Neural-network predictions for materials that may not exist (not first-principles results).

[ML-r2SCAN+rVV10 with HSE06 band edges] monolayer MoSi2N4 on TaN(100) (remark: this method failed a lab check): electron barrier = -0.15 eV
[ML-r²SCAN] tetragonal gadolinium mercury telluride Gd₂HgTe₄ (space group I4̄2d), (211)-oriented surface: surface energy = 0.37 J/m2
[ML-r²SCAN] trigonal Na₂GeTeO₆ (space group P3̄1c), (101̄0)-oriented surface, from the bulk band edges: ionization energy = 6.68 eV
[ML-r²SCAN] orthorhombic Cu₂Sb₆Te₃Pt₉ (space group Cmmm): phonon-limited resistivity at 300 K = 31.6 μΩ cm
[ML-r²SCAN] hexagonal gadolinium hydroxide (space group P6₃/m) (remark: without LO-TO splitting): top optical phonon = 3775 cm-1
[ML-r²SCAN] LaSi (space group C2/m), La and Si on each other's sites, charge: 0: energy to exchange two nearby atoms = 3.94 eV
[ML-r²SCAN] rhombohedral Mg₅Rh₂ intermetallic (space group R3̄m): estimated band gap = 0.00 eV
[ML-r²SCAN] Sr2GaBiAs (space group P21/m), (31-1) surface: work function = 3.28 eV